CoSi₂(110)–1L-h-BN interface | ML-r2SCAN+rVV10 with HSE06 band edges (remark: this method failed a lab check) | electron barrier 3.56 eV